Neural-network predictions for known or invented materials.

Compound, Space group, System, Theory, Solution energy relative to the elemental solute [eV]
Ti, "P6₃/mmc, No. 194", Sb in dilute solid solution, ML-DFT-r2SCAN, -1.33
fcc Rh, -, Ta in dilute solid solution, ML-DFT-r2SCAN, -2.29
Mn, "P4₁32, No. 213", Pd in dilute solid solution, ML-DFT-r2SCAN, -0.67
Sn, "I4₁/amd, No. 141", V in dilute solid solution, ML-DFT-r2SCAN, 0.86